1. yttrium in tungsten at 500 K: ML-r²SCAN free energy of segregation to grain boundaries -1.87 eV